Ga3Y7 (space group Im-3m), (110) surface / ML-r2SCAN / surface energy 1.1 J/m²